Predictions of a model fitted to DFT for known or invented materials.

ZrO₂(101) (tetragonal zirconia type)–La(001) interface
functional: ML-r²SCAN+rVV10
remark: this method failed a lab check
equilibrium wetting angle θeq: 20 deg